Estimated by a model fitted to DFT

We ran ML-estimated r2SCAN+rVV10 on an Ir(001)/RuO$_{2}$(101) stack (remark: this method has passed no lab check, and failed one on pairs that react) and found that its work of separation is 3.1 J/m².

We ran ML-estimated r2SCAN+rVV10 on the β-Mo$_{2}$N(101)/orthorhombic TcP$_{3}$(100) interface (remark: this method failed a lab check: work of separation) and found that its work of separation is 3.9 J/m².

We ran ML-estimated r2SCAN+rVV10 on Cr(110) on C(111) (diamond structure) (remark: this method failed its lab check) and found that its work of separation is 2.8 J/m².

When P63/mcm Hf5Ge3(10-10) on Ia-3 La2O3(110) is calculated with ML-estimated r2SCAN+rVV10 (remark: this method failed a lab check: work of separation), the work of separation is 2.1 J/m².

When the proustite Ag$_{3}$AsS$_{3}$(11$\bar{2}$0)/tetragonal Ca$_{4}$As$_{2}$O(101) interface is calculated with ML-estimated r2SCAN+rVV10, the work of separation is 1.3 J/m².

We ran ML-estimated r2SCAN+rVV10 on Pnma P2O5(100) on Cmcm Al2TiO5(010) and found that its work of separation is 0.3 J/m².

We ran ML-estimated r2SCAN+rVV10 on the trigonal Ag$_{2}$F(10$\bar{1}$0)/cubic GaAs(100) interface (remark: this method failed a lab check: work of separation) and found that its work of separation is 1.8 J/m².

We ran ML-estimated r2SCAN+rVV10 on the tetragonal TiAl$_{3}$(112)/tetragonal TaP(001) interface and found that its work of separation is 4.4 J/m².

When the hexagonal Pd$_{2}$Si(0001)/hexagonal CrSb(0001) interface is calculated with ML-estimated r2SCAN+rVV10, the work of separation is 2.4 J/m².

We ran ML-estimated r2SCAN+rVV10 on the monoclinic SrGeO$_{3}$(10$\bar{1}$)/M'-GdTaO$_{4}$(11$\bar{1}$) interface and found that its work of separation is 1.2 J/m².

We ran ML-estimated r2SCAN+rVV10 on the hcp Lu(10$\bar{1}$0)/cubic LaCd(110) interface and found that its work of separation is 2 J/m².

When the rhombohedral Ca$_{2}$Pt$_{3}$O$_{8}$(0001)/rhombohedral B$_{6}$P(0001) interface is calculated with ML-estimated r2SCAN+rVV10, the work of separation is 4.5 J/m².

We ran ML-estimated r2SCAN+rVV10 on Cmc21 MoP2(111) on F-43m ZnTe(111)B (remark: this method failed a lab check: work of separation) and found that its work of separation is 0.8 J/m².

We ran ML-estimated r2SCAN+rVV10 on the orthorhombic FeB(210)/rhombohedral NiS(11$\bar{2}$0) interface and found that its work of separation is 2 J/m².

When the cubic RbHgF$_{3}$(100)/tetragonal HgCdTe$_{2}$(001) [zincblende (100)] interface is calculated with ML-estimated r2SCAN+rVV10, the work of separation is 0.5 J/m².

We ran ML-estimated r2SCAN+rVV10 on the tetragonal PbTiO$_{3}$(210)/cubic KCl(110) interface and found that its work of separation is 0.7 J/m².

We ran ML-estimated r2SCAN+rVV10 on Sr(001) on MgO(110) (rock salt structure) (remark: this method failed a lab check: a work of adhesion's change between two substrates) and found that its work of separation is 1.5 J/m².

We ran ML-estimated r2SCAN+rVV10 on I4/m Nb5Se4(110) on P63/mmc Zn(0001) and found that its work of separation is 1 J/m².

We ran ML-estimated r2SCAN+rVV10 on a Hf(0001)/MgO(001) stack (remark: this method failed a lab check: a work of adhesion's change between two substrates) and found that its work of separation is 1.2 J/m².

When the tetragonal Nb$_{4}$N$_{5}$(100)/orthorhombic CaSO$_{4}$(100) interface is calculated with ML-estimated r2SCAN+rVV10 (remark: this method failed a lab check: work of separation), the work of separation is 0.9 J/m².

When a Fe(110)/Zr-terminated CaZrO$_{3}$(010) stack is calculated with ML-estimated r2SCAN+rVV10 (remark: this method failed a lab check: a work of adhesion's change between two substrates), the work of separation is 1.7 J/m².

When the rock-salt HoAs(100)/cubic C(100) interface is calculated with ML-estimated r2SCAN+rVV10 (remark: this method failed a lab check: work of separation), the work of separation is 2.3 J/m².

When the hexagonal Mg(10$\bar{1}$0)/cubic TiIr$_{3}$(111) interface is calculated with ML-estimated r2SCAN+rVV10, the work of separation is 3.1 J/m².

When the trigonal NiTe$_{2}$(0001)/bcc K(110) interface is calculated with ML-estimated r2SCAN+rVV10, the work of separation is 0.8 J/m².